Task: estimate the ML-DFT (r2SCAN) result for Sn₂O(PO₄)₂ (Cmce, No. 64) (remark: without LO-TO splitting).
Answer: highest-frequency Γ mode without LO–TO splitting 1239 cm-1

Task: estimate the ML-DFT (r2SCAN) result for Ba₈Sr₂Au intermetallic (C2/m, No. 12) (remark: without LO-TO splitting).
Answer: highest-frequency Γ mode without LO–TO splitting 122 cm-1

Task: estimate the ML-DFT (r2SCAN) result for Zr6Ga2O (Fm-3m) (remark: without LO-TO splitting).
Answer: highest-frequency Γ mode without LO–TO splitting 420 cm-1

Q: What does ML-r2SCAN+rVV10 give for lanthanum triiodide (R3̄c, No. 167) (remark: without LO-TO splitting)?
A: The highest-frequency Γ mode without LO–TO splitting is 147 cm-1.